Approximate values from a learned model for materials that may not exist (not simulated directly)

## ordered Ba0.5Ca1.5Si [Pmc21]
ML-r2SCAN meta-GGA results
hole Frohlich coupling: 0.7

## K2Cd2(CO3)3 [Amm2]
ML-r2SCAN meta-GGA results
hole Frohlich coupling: 8

## BaSiF6 [Fm-3m]
ML-r2SCAN meta-GGA results
hole Frohlich coupling: 18

## GaGeS3 [P-31m]
ML-r2SCAN+rVV10 and r2SCAN results
hole Frohlich coupling: 1.6

## Li2AgCuS2 [Ibam]
ML-r2SCAN+rVV10 and r2SCAN results
hole Frohlich coupling: 1.3

## CuInMo2O8 [C2/c]
ML-r2SCAN meta-GGA results
hole Frohlich coupling: 1.6

## CsErClF3 [I-42m]
ML-r2SCAN meta-GGA results
hole Frohlich coupling: 14

## CaNb2Se(P4Se13)(P2Se7) [C2/m]
ML-r2SCAN meta-GGA results
hole Frohlich coupling: 1.8

## LiCrSnS4 [Imma]
ML-r2SCAN+rVV10 and r2SCAN results
hole Frohlich coupling: 1.3

## Ca2Nb2O7 [P-1]
ML-r2SCAN meta-GGA results
hole Frohlich coupling: 8

## BaClF [P4/nmm]
ML-r2SCAN+rVV10 and r2SCAN results
hole Frohlich coupling: 8

## AgGaSi3O8 [P-1]
ML-r2SCAN meta-GGA results
hole Frohlich coupling: 14

## Li3GeSe2S2 [Cmm2]
ML-r2SCAN meta-GGA results
hole Frohlich coupling: 1.7

## LiCuAg6Se4 [P4]
ML-r2SCAN meta-GGA results
hole Frohlich coupling: 1.2

## NaAgPtF6 [P-31c]
ML-r2SCAN meta-GGA results
hole Frohlich coupling: 7

## TlHgPS4 [P21/m]
ML-r2SCAN+rVV10 and r2SCAN results
hole Frohlich coupling: 3